These calculated values have been blurred a little, so none is exact.

For R-3c AlF3(01-12)/I-42m Zr3GeO8(001), the ΔEv (AlF3 relative to Zr3GeO8) expected from approximate r2SCAN+rVV10 with HSE06 band edges is -2.06 eV.
Property: trap level Et − Ev (-/3-); system: a vacancy of Be next to interstitial H in wurtzite BeO (P63mc); approximate r2SCAN value: about 7.46 eV.
Approximate r2SCAN+rVV10 rigid work of separation for MoSe2 monolayer contacted by PdBi2: about 0.09 J m-2.
The approximate r2SCAN+rVV10 with HSE06 band edges result for the ΔEv (BaAgP relative to NbRuSb) of P63/mmc BaAgP(10-12)/F-43m NbRuSb(110) is 0.63 eV.
Within the approximate dielectric-dependent hybrid+SOC approximation, the ΔEc (BaZrO3 relative to PbHfO3) for PbHfO3/BaZrO3, coherently strained to (001)-oriented LaInO3 (remark: this method failed a lab check: barrier for electrons) takes the value 0.80 eV.
The entry for F_i at the GaAs/Ge(001) heterointerface (1.55 x 10^14 cm^-2) records the approximate r2SCAN ΔE (interface interstitial minus main interface site) as -0.04 eV.
This section concerns C_Ga–Sc_Ga in hexagonal GaN, whose trap level Et − Ev (+/0) in approximate r2SCAN is about 3.08 eV.
For O_N–Va_N in sinoite (Si2N2O) (remark: v_N(+3) can rearrange into a lower defect; v_N can rearrange into a lower defect), approximate HSE06 gives the Eb for p-type limit, EF = Ev (positive means attraction) as about -1.59 eV.
The approximate HSE06 number for the trap level Et − Ev (3+/-) of Be on In's site next to C on P's site in zinc-blende InP (F-43m) (remark: Be_In–C_P(+3) has rearranged away from the named sites) is 0.08 eV.
Going by approximate r2SCAN, the shift of the VBO and CBO (Al0.5Ga0.5As − GaAs) for substitutional Fe on the Al or Ga site at the Al0.5Ga0.5As/GaAs(001) heterointerface (1.56 x 10^14 cm^-2) should be 0.03 eV.
As for Fm-3m CaS(100)/I-42m Cu2CdGeSe4(001), the ΔEv (CaS relative to Cu2CdGeSe4) with approximate r2SCAN+rVV10 with HSE06 band edges comes out at -1.2 eV.
The energy change on segregation from the bulk for the selenium impurity occupying silicon site 1 in plane 1, surrounded by 4 Si, at an amorphous Ti0.50Si0.50 contact on silicon (sample 20), according to approximate HSE06+SOC, is about -1.24 eV.
Our approximate r2SCAN estimate of the (0 0 1) in-plane migration barrier for diffusion of interstitial Cl in 4H-SiC (P63mc, singly positive) is 1.8 eV.
Going by approximate r2SCAN (VASP, relaxed, spin orbit: False), the change in electron barrier height (ΔΦB,n) for Sb for Ge in plane 1 (site 2, with 1 Ti, 1 Ge and 2 Si as neighbours) at a contact of amorphous Ti0.62(Si,Ge)0.38 on Si0.5Ge0.5, sample 2 should be -0.3 eV.
The short answer is that the approximate PBE0 Eb for Al_In^0 + N_O^3+ ⇌ (Al_In-N_O)^3+ (positive means attraction) for Al_In–N_O in bixbyite In2O3 (Ia-3) (remark: the host may rearrange around Al_In–N_O(+3)) is 0.8 eV.
System: Mg migration by the vacancy mechanism in Ni (Fm-3m, fcc, on Ni's site, paired with a vacancy of Ni); functional: approximate r2SCAN; activation energy of diffusion: 2.8 eV.
Within the approximate r2SCAN approximation, the lowest energy found relative to the nearest-neighbour configuration for defects 4.59 Å apart in charge state -1 for N_O–Si_Hf in HfO2 (Pca21) takes the value about 0.52 eV.
The approximate r2SCAN data give the bulk-to-interface segregation energy ΔE_seg (InP bulk reference) for substitutional Si on the Al or In site at the In0.5Al0.5As/InP(001) heterointerface (0.72 x 10^14 cm^-2) as -0.03 eV.
